ML estimates (not simulated directly).

Ba3Ca36Sc18Zn4Rh3 (space group P3m1) was studied in ML-DFT (r2SCAN), where its plasma frequency equals 1.27 eV.

Within ML-r2SCAN+rVV10 with HSE06 band edges, marcasite-type NiSb2(010) on top of rock-salt CdO(100) (remark: this method failed a lab check) is found to have an electron barrier of -0.74 eV.

Within ML-DFT (r2SCAN), monoclinic Zn3CdO4 (space group Cm, No. 8) (at 300 K) is found to have an isotopically pure lattice thermal conductivity of 13.2 W/(m K).

Within an ML model of the study of a defect (r2SCAN+rVV10, against HSE06's band edges), interstitial H in BaAg2SiSe4 (space group I222) (remark: further charges may be stable) is found to have a defect's formation energy in mid-gap, under the growth that favours it of 1.09 eV.

orthorhombic Ga2NaF7 (space group Cmmm, No. 65) was studied in ML-DFT (r2SCAN), where its mean electron effective mass equals 0.54 m_e.

A (110) slab of cubic MgSe (space group Fm-3m, No. 225) was studied in ML-DFT (r2SCAN), where its ionization energy equals 5.50 eV.

Within ML-HSE06 + SOC, Al0.8125Ga0.1875As0.625Sb0.375/GaAs0.6875Sb0.3125 on In0.375Al0.625As(001) (remark: this method failed a lab check) is found to have an electron barrier from the first layer into the second of -0.47 eV.

rhombohedral Rb3KN2 (space group R-3m, No. 166) was studied in ML-DFT (r2SCAN), where its phonon-limited resistivity at 300 K equals 26.9 μΩ cm.

RhBi/ZnO(10-10) was studied in ML-r2SCAN with HSE06 band edges (remark: this method failed a lab check), where its electron barrier equals 0.14 eV.

Within ML-DFT (r2SCAN), monoclinic Zr2Ba4O (space group P2_1/m, No. 11) (remark: without LO-TO splitting) is found to have a highest zone-center phonon frequency of 362 cm-1.

Within ML-r2SCAN+rVV10, Pm-3n Nb3Pt(111) on Fm-3m TaN(100) (remark: this method failed a lab check) is found to have a work of separation of 3.47 J/m².

a-Ag7Pb60Se33 was studied in ML-DFT (r2SCAN) (remark: a learned potential made the glass), where its static dielectric constant equals 29.8.

Within ML-hybrid DFT (HSE06), orthorhombic Ti6LaS4 (space group Cmcm, No. 63) is found to have an estimated band gap of 0.00 eV.

Within an ML model of a dielectric-dependent hybrid + SOC, the interface of Ba0.5Sr0.5Hf0.25Ge0.75O3 with K0.5Na0.5SbO3 on PbSnO3(001) (remark: this method failed a lab check) is found to have a hole barrier from the first layer into the second of 0.45 eV.

Within an ML model of a learned potential, a-Ge28Sb16Se45Si11 is found to have a density of 4.46 g/cm³.

Within ML-r2SCAN+rVV10, rhombohedral Sn2Sb (space group R-3m, No. 166) is found to have a formation energy of 0.02 eV/atom.

Within ML-DFT (r2SCAN), largely disordered RuZr on amorphous Al2O3 with 4.5 O/nm² between them (remark: a learned potential made the glass; this method failed a lab check) is found to have an effective work function of 3.86 eV.

Within ML-hybrid DFT (HSE06), monoclinic C14H18CuIN4S2 (space group C2/c, No. 15) is found to have an electronic permittivity of 3.07.

monolayer ZrSe3 on Cu(111) was studied in ML-r2SCAN+rVV10 with HSE06 band edges (remark: this method failed a lab check), where its electron barrier equals 0.25 eV.

A (60-61) slab of hexagonal VSnSe2 (space group P-6m2, No. 187) was studied in ML-r2SCAN+rVV10, where its surface energy equals 0.62 J/m2.

the interface of SiGe (Ge fraction 0.875) with Al0.125Ga0.875As0.8125P0.1875 on Ge(110) was studied in ML-HSE06 + SOC (remark: this method failed a lab check), where its hole barrier from the first layer into the second equals 0.66 eV.

hexagonal LaCeH2I4 (space group P-6m2, No. 187) was studied in ML-hybrid DFT (HSE06), where its estimated band gap equals 3.55 eV.

tetragonal CrPr2C2 (space group P4_2/mnm, No. 136) was studied in ML-DFT (r2SCAN), where its phonon-limited resistivity at 300 K equals 135 μΩ cm.

cubic C13H14ClN (space group Fd-3m, No. 227) was studied in ML-r2SCAN+rVV10, where its mean electron effective mass equals 4.3 m_e.

orthorhombic Al2Ga2As2O9 (space group Pbam, No. 55) was studied in ML-DFT (r2SCAN), where its mean electron effective mass equals 0.69 m_e.

crystalline Nb3OsC4 on amorphous Al2O3 with 4.5 O/nm² between them was studied in ML-DFT (r2SCAN) (remark: a learned potential made the glass), where its unrelaxed work of separation equals 2.21 J/m².

Within ML-DFT (r2SCAN), Cu with P in solid solution (550 K) is found to have a free energy of segregation to grain boundaries of -0.87 eV.

Within an ML model of a learned potential, a-Ge18Te82 is found to have a density of 5.43 g/cm³.

Within ML-DFT (r2SCAN), tetragonal AlGa3Ag4Ca2 (space group P-4m2, No. 115) is found to have a shear modulus of 20.3 GPa.

Within ML-DFT (r2SCAN), Al/Ni site exchange in monoclinic Ni2Al2Nd6S7O7 (space group C2, No. 5) (charge: 0) is found to have an energy to exchange two nearby atoms of 1.33 eV.

A (0001) slab of rhombohedral ScSb3Se6 (space group R-3m, No. 166) (from the bulk band edges) was studied in ML-hybrid DFT (HSE06), where its ionization energy equals 5.74 eV.

Within ML-r2SCAN with HSE06 band edges, Y5Si3 on AlGaN2(10-10) (remark: this method failed a lab check) is found to have an electron barrier of 1.68 eV.